Neither calculated nor measured, every value below is a machine-learned model's estimate of what the named method would find. Some random noise has been added.

The estimated r2SCAN+rVV10 number for the work of separation after relaxation of Al3Sc(111) in contact with C49-type TiSi2(111) across an interface containing a sheet density of 2.9e14 N atoms per cm² (remark: this method has passed no lab check, and failed one on pairs that react) is 2.18 J/m².
For Pb(001) on YF3(001) (β-YF3 structure) with 5.4e14 Ti atoms per square centimetre between them (remark: not checked against measurements), the relaxed separation work (lower of the values for leaving the impurity on the film or on the substrate) expected from estimated r2SCAN is 0.4 J/m².
For Au(001) on W2B(101) (CuAl2 structure) with 6.8 S atoms per square nanometre trapped beneath the film (remark: this method has passed no lab check, and failed one on pairs that react), we find the estimated r2SCAN+rVV10 work of separation (relaxed separated slabs minus the joined interface, per unit area, with the impurity on its preferred side) to be 0.9 J/m2.
The relaxed separation work (lower of the values for leaving the impurity on the film or on the substrate) obtained with estimated r2SCAN for the Al(001)/aluminium diboride-type MgB2(10-11) interface after the addition of B at a dose of 1.3e15 cm^-2 (remark: not checked against measurements) is about 2.3 J/m2.
The estimated r2SCAN+rVV10 prediction for the relaxed film-substrate work of separation of Al(001) on ζ-Fe2N-type Mo2C(110) with O impurities at 1.3e15 cm⁻² between them (remark: this method has passed no lab check, and failed one on pairs that react) is about 1.5 J/m2.
Entry for a layer of In(101) on a substrate of MgB2(10-11) (aluminium diboride structure) with 3.0e14 H atoms per square centimetre sandwiched between them (remark: not checked against measurements): estimated r2SCAN relaxed adhesion energy (work per area to split the interface, minimized over which surface keeps the impurity) = 0.7 J/m².
With the estimated r2SCAN functional, the relaxed separation energy per unit area for the Ag(001)-on-fluorite-type CoSi2(111) interface carrying 8.2 atoms/nm² of Cr (remark: not checked against measurements) works out to 2.3 J/m2.
Within estimated r2SCAN, the relaxed separation work (lower of the values for leaving the impurity on the film or on the substrate) for a film of Ag(001) on SrO(001) (rock salt structure) with P at an areal density of 9.1 nm^-2 at the interface (remark: not checked against measurements) comes to 0.4 J/m2.
With the estimated r2SCAN+rVV10 functional, the work of adhesion (energy per area to part the interface into relaxed surfaces, leaving the impurity where the energy is lower) for β-YF3-type YF3(010) covered first with a sheet density of 3.6e14 Cl atoms per cm² and then with In(101) (remark: this method failed a lab check: a work of adhesion's change between two substrates) works out to 0.35 J/m2.
Density functional theory with estimated r2SCAN puts the relaxed work of separation for the Pb(111)/Nb-ended NbB2(0001) (aluminium diboride structure) boundary decorated with 12.0 atoms/nm² of O (remark: not checked against measurements) at 0.10 J/m2.
